Estimated by a model fitted to DFT

Compound & Symmetry & Case & Method & Association energy (> 0 is attractive) for C(Al)′′ + Sr(Al)′ ⇌ (C(Al)–Sr(Al))′′′ [eV] \\
\hline
θ-Al2O3 & C2/m & C on Al's site next to Sr on Al's site & estimated HSE06 & 0.01 \\